Estimates for ideal, clean interfaces

surrogate r2SCAN+rVV10 run on Pm-3m VIr3(110) on Fm-3m KF(100) (remark: this method failed a lab check: work of separation) finished: work of separation = 0.82 J/m^2
surrogate r2SCAN+rVV10 run on NiB(111)/YCu5(10-10) interface finished: work of separation = 3.12 J/m^2
surrogate r2SCAN+rVV10 run on rhombohedral Ga2O3(01-12)/Rb2S(110) interface finished: work of separation = 0.8 J/m^2
surrogate r2SCAN+rVV10 run on HfSi(001)/Ti2O(0001) interface finished: work of separation = 3.87 J/m^2
surrogate r2SCAN+rVV10 run on ZrTe(10-10)/Zr(10-10) interface finished: work of separation = 2.03 J/m^2
surrogate r2SCAN+rVV10 run on TaMoN(001)/Ir3Si4(100) interface finished: work of separation = 2.07 J/m^2
surrogate r2SCAN+rVV10 run on Pt2B(10-10)/fcc Co(110) interface finished: work of separation = 4.07 J/m^2
surrogate r2SCAN+rVV10 run on Pm-3m HfRu(110) on P63mc MoN(10-11) finished: work of separation = 4.15 J/m^2
surrogate r2SCAN+rVV10 run on MnAs(10-10)/YGa2(10-11) interface finished: work of separation = 1.62 J/m^2
surrogate r2SCAN+rVV10 run on CaHCl(001)/Bi2GeO5(100) interface finished: work of separation = 0.57 J/m^2
surrogate r2SCAN+rVV10 run on Hf5Si3(10-10)/Ti6Ge5(010) interface finished: work of separation = 4.79 J/m^2
surrogate r2SCAN+rVV10 run on Fd-3m MgAl2O4(110) on R3m BaTiO3(11-20) finished: work of separation = 2.65 J/m^2
surrogate r2SCAN+rVV10 run on TbZn(100)/VH2(111) interface finished: work of separation = 2.67 J/m^2
surrogate r2SCAN+rVV10 run on F-43m InP(110) on C2/c LiTa3O8(110) finished: work of separation = 0.45 J/m^2
surrogate r2SCAN+rVV10 run on I4/mcm Ta2Ni(211) on Cmcm Pd3S(001) finished: work of separation = 4.28 J/m^2
surrogate r2SCAN+rVV10 run on monoclinic MoO2(100)/BaAg2(011) interface finished: work of separation = 1.26 J/m^2
surrogate r2SCAN+rVV10 run on NbRh3(111)/Y3Ge4(001) interface finished: work of separation = 3.2 J/m^2
surrogate r2SCAN+rVV10 run on tetragonal MoO2(100)/SnS2(0001) interface (remark: this method failed a lab check: work of separation) finished: work of separation = 0.16 J/m^2
surrogate r2SCAN+rVV10 run on AlGaN2(100) [wurtzite (11-20)]/NdGaO3(100) interface finished: work of separation = 2.4 J/m^2
surrogate r2SCAN+rVV10 run on P63/mmc Ta2GaC(0001) on R-3m RbSmO2(0001) (remark: this method failed a lab check: work of separation) finished: work of separation = 0.47 J/m^2
surrogate r2SCAN+rVV10 run on P63/mmc Ta2GaC(0001) on R-3m KErS2(0001) (remark: this method failed a lab check: work of separation) finished: work of separation = 0.46 J/m^2
surrogate r2SCAN+rVV10 run on R3m GeTe(11-20) on P6222 CrSi2(10-10) finished: work of separation = 1.94 J/m^2
surrogate r2SCAN+rVV10 run on fcc Co(100)/CoSi2(110) interface finished: work of separation = 4.53 J/m^2
surrogate r2SCAN+rVV10 run on CuInS2(101)/ZnCN2(110) interface finished: work of separation = 0.94 J/m^2
surrogate r2SCAN+rVV10 run on Nb3B2(100)/ZnCl2(010) interface (remark: this method failed a lab check: work of separation) finished: work of separation = 1.93 J/m^2
surrogate r2SCAN+rVV10 run on Tl(0001)/Nb3Ge(111) interface finished: work of separation = 2.02 J/m^2
surrogate r2SCAN+rVV10 run on Fd-3m MgCu2(110) on Pnma SrGd2O4(001) (remark: this method failed a lab check: work of separation) finished: work of separation = 1.16 J/m^2
surrogate r2SCAN+rVV10 run on Pm-3m YMg(100) on Pnma Bi2S3(100) (remark: this method failed a lab check: work of separation) finished: work of separation = 3.62 J/m^2
surrogate r2SCAN+rVV10 run on Sc2C(0001)/TiIr3(100) interface finished: work of separation = 4.55 J/m^2
surrogate r2SCAN+rVV10 run on cubic La(111)/Au(111) interface finished: work of separation = 3.01 J/m^2
surrogate r2SCAN+rVV10 run on Zn(0001) on Nb2C(01−11) (remark: this method has passed no lab check, and failed one on pairs that react) finished: work of separation = 2.62 J/m^2
surrogate r2SCAN+rVV10 run on BeO(10-10)/GeS(100) interface finished: work of separation = 0.49 J/m^2